This document contains no calculations or measurements, only machine-learned estimates of what each named method would give. Some random noise has been added.

Surrogate r2SCAN+rVV10 relaxed adhesion energy (work per area to split the interface, minimized over which surface keeps the impurity) for delafossite-type PtCoO2(11-20) covered first with 5.2e14 atoms/cm² of Cl and then with CuPd(110) (remark: this method has passed no lab check, and failed one on pairs that react): 1.1 J/m².
In the case of the nearest-neighbour configuration of F occupying one O site and interstitial W in Cu2O, the neutral-pair binding energy from surrogate HSE06 is about 2.4 eV.
The predicted interfacial segregation energy for an extra Al atom between lattice sites at the Si(001) face beneath a layer of amorphous Ta0.7La0.3O2.2 (remark: an idealized interface; a learned potential made the glass), using surrogate r2SCAN, is -2.86 eV.
Method: surrogate HSE06; property: defect-defect binding energy; structure: a complex of one Br atom in place of a host Te atom and Br occupying one Te site at nearest-neighbour separation in zinc-blende ZnTe (remark: all defects neutral); value: 0.04 eV.
For one Ta atom in an interstitial position immediately neighbouring substitutional Na on the Ge site in SiGe, ordered as zinc blende (the real alloy is random), the surrogate HSE06 neutral binding energy (referenced to the two isolated neutral defects, positive if pairing is favoured) is about 2.5 eV.
